Sc3Ga2Al (space group I4/mmm) was studied in ML-DFT-r2SCAN, where its estimated band-gap energy equals 0.00 eV.

Within ML-r2SCAN with HSE06 band edges, a missing nitrogen atom in sodium niobium nitride NaNbN2 (space group P2/c) (remark: further charges may be stable) is found to have a donor level (+/0) above Ev of 2.00 eV.

the titanium ruthenium phosphide TiRu2P3 (space group P2_1/c) was studied in ML-r2SCAN+rVV10, where its estimated band-gap energy equals 0.00 eV.

Hf3Bi on amorphous HfO2 was studied in ML-DFT-r2SCAN (remark: a learned potential made the glass), where its unrelaxed W_sep equals 2.29 J/m^2.

Within ML-DFT-r2SCAN, Na2LiBe3N6 (space group P21/m) is found to have a shear modulus G of 53 GPa.

Within ML-DFT-r2SCAN, the lithium zirconium sulfide Li5Zr3S8 (space group R-3m) is found to have a shear modulus G of 39.0 GPa.

Within ML-DFT-r2SCAN, the crystalline Mo3ScN4/a-Al2O3 interface, with 2 O/nm² at the interface (remark: a learned potential made the glass; this method failed a lab check) is found to have a gate electrode EWF of 4.41 eV.

the interface of Ca0.5Pb0.5Zr0.75Sn0.25O3 with SrZrO3, (001) orientation, at the in-plane lattice constant of Y0.5Bi0.5LuO3 was studied in an ML model of a dielectric-dependent hybrid + spin-orbit coupling (remark: this method failed a lab check), where its CBM of SrZrO3 relative to Ca0.5Pb0.5Zr0.75Sn0.25O3 equals 0.16 eV.

monolayer MoS2 on PdBi2 was studied in ML-r2SCAN+rVV10 with HSE06 band edges (remark: this method failed a lab check), where its ΦBn equals 0.24 eV.

Within an ML model of a learned potential, amorphous Si61Al32Y7 oxide is found to have a ρ_mass of 2.54 g/cc.

Within ML-r2SCAN with hybrid band edges, the a-Sc0.6B0.4O1.09N0.27/GaN interface (remark: a learned potential made the glass; this method failed a lab check) is found to have a CBM of Sc0.6B0.4O1.09N0.27 relative to GaN of 2.26 eV.

intermetallic TiTaMo (space group C2/m) was studied in ML-DFT-r2SCAN, where its resistivity ρ at 300 K equals 33.8 micro-ohm cm.